Ra2ZnUO6 in Fm-3m, No. 225, diffusion of interstitial Zn, ion charge: 2, path: the easiest by ML-HSE06 on a learned potential's paths => migration barrier 0.45 eV
La3Ag2Pd in Cmmm, No. 65, diffusion of interstitial La, path: the easiest by ML-r2SCAN on a learned potential's paths => migration barrier 0.27 eV
RuMo2AlC2 in P63/mmc, No. 194, Al diffusion via vacancies, path: the easiest by ML-r2SCAN on a learned potential's paths => migration barrier 0.69 eV
CuRhO3 in R-3, No. 148, Cu diffusion via vacancies, ion charge: 1, path: the easiest by ML-HSE06 on a learned potential's paths => migration barrier 1.06 eV
B27-titanium monoboride, B diffusion via vacancies, path: the easiest by ML-r2SCAN on a learned potential's paths => migration barrier 1.79 eV
GST-147 in P-3m1, No. 164, Te diffusion via vacancies, ion charge: -2, path: the easiest by ML-HSE06 on a learned potential's paths => migration barrier 1.04 eV
calcium plumbate in Pbam, No. 55, Ca diffusion via vacancies, ion charge: 2, path: the easiest by ML-r2SCAN on a learned potential's paths => migration barrier 0.82 eV
germanium(IV) sulfate in C2/c, No. 15, O diffusion via vacancies, ion charge: -2, path: the easiest by ML-HSE06 on a learned potential's paths => migration barrier 0.71 eV
yttrium niobate in P2/c, No. 13, O diffusion via vacancies, ion charge: -2, path: the easiest by ML-HSE06 on a learned potential's paths => migration barrier 0.85 eV
Ra2Ag2NiO2Se2 in I4/mmm, No. 139, Ag diffusion via vacancies, ion charge: 1, path: the easiest by ML-HSE06 on a learned potential's paths => migration barrier 0.17 eV
BaNb2S6 in Pbam, Ba migration by the interstitial mechanism, charge: 2, path: the easiest by ML-r2SCAN on a learned potential's paths => migration barrier 1.55 eV
body-centered cubic vanadium, vanadium diffusion via vacancies, path: the easiest by ML-r2SCAN on a learned potential's paths => migration barrier 0.50 eV
wurtzite-stannite Ag2HgSnS4, diffusion of interstitial Ag, path: the easiest by ML-r2SCAN+rVV10 on a learned potential's paths => migration barrier 0.16 eV
CoRh3 in P-6m2, Rh migration by the vacancy mechanism, path: the easiest by ML-r2SCAN on a learned potential's paths => migration barrier 1.50 eV
yttrium pyrogermanate in C2/m, No. 12, Y diffusion via vacancies, ion charge: 3, path: the easiest by ML-HSE06 on a learned potential's paths => migration barrier 1.52 eV
CsSmS2 in P63/mmc, Cs migration by the vacancy mechanism, charge: 1, path: the easiest by ML-r2SCAN+rVV10 on a learned potential's paths => migration barrier 0.57 eV
potassium tetrafluoroborate in Pnma, No. 62, K diffusion via vacancies, ion charge: 1, path: the easiest by ML-HSE06 on a learned potential's paths => migration barrier 0.65 eV
AgAl3As2Te2 in C2, No. 5, diffusion of interstitial Ag, ion charge: 3, path: the easiest by ML-r2SCAN+rVV10 on a learned potential's paths => migration barrier 0.14 eV
magnesium oxide in F-43m, No. 216, diffusion of interstitial Mg, ion charge: 2, path: the easiest by ML-HSE06 on a learned potential's paths => migration barrier 1.42 eV
Y3O4 in P21/c, No. 14, O diffusion via vacancies, ion charge: -2, path: the easiest by ML-r2SCAN+rVV10 on a learned potential's paths => migration barrier 1.43 eV
lanthanum arsenate in P21/c, No. 14, O diffusion via vacancies, ion charge: -2, path: the easiest by ML-r2SCAN on a learned potential's paths => migration barrier 0.54 eV
chromium monoboride in Pnma, No. 62, B diffusion via vacancies, path: the easiest by ML-r2SCAN on a learned potential's paths => migration barrier 1.09 eV
Sc3YO6 in Ia-3, No. 206, O diffusion via vacancies, ion charge: -2, path: the easiest by ML-HSE06 on a learned potential's paths => migration barrier 0.80 eV
yttrium monoselenide in Fm-3m, No. 225, Se diffusion via vacancies, path: the easiest by ML-r2SCAN on a learned potential's paths => migration barrier 1.59 eV